Predictions of a model fitted to DFT for possibly hypothetical materials

ML-r2SCAN+rVV10 predicts that Cu3Au(111) on a LaScO3(100) substrate has a film–substrate separation of 2.01 angstrom.

ML-r2SCAN+rVV10 gives CuZn(110) on a MoSi-terminated Mo5Si3(110) substrate a film–substrate separation of 1.83 angstrom.

ML-r2SCAN+rVV10 gives Sb(0001) on a LaAlO3(10−10) substrate a film–substrate separation of 2.37 angstrom.

ML-r2SCAN+rVV10 predicts that Zn(0001) on a 4H-type SiC(10−10) substrate has a film–substrate separation of 1.82 angstrom.